orthorhombic ScSbTe₃ in Pnma; ML-r2SCAN and r2SCAN+rVV10; electronic permittivity: 12.9
Ba7SrY7HfSi16 in Cmcm; ML-r2SCAN, quasi-harmonic to first order; mean linear thermal expansion at 300 K by r2SCAN: 11.8 10⁻⁶/K
monoclinic ZnCaP₂ in P2₁/m; ML-r2SCAN; static dielectric constant: 17.4
hexagonal Ru(101̄0)/monoclinic HfSe₃(001); ML-r2SCAN+rVV10 with HSE06 band edges (remark: this method failed a lab check); electron barrier: 0.06 eV